Estimates, from a fitted model

Columns: ML-estimated enthalpy of formation [eV/atom]; ML-estimated volume per atom [Å³]; ML-estimated highest optical phonon frequency [cm⁻¹]; ML-estimated Debye temperature θ_D [K]
Cmcm Eu3Ge4 -0.76, 25.1, 220, 240
NbAl0.4Cu1.6 -0.18, 14.14, 381, 370
R-3m CaCLi2 -0.04, 15.28, 588, 500
HoBrO -3.29, 19.86, 517, 230
Mg2Cd3Cl10 -1.68, 24.0, 302, 210
Ta12AlFe2Ru3 -0.23, 16.34, 315, 300
SmH3 -0.61, 10.32, 1472, 400
CsOsO4 -1.38, 20.6, 925, 150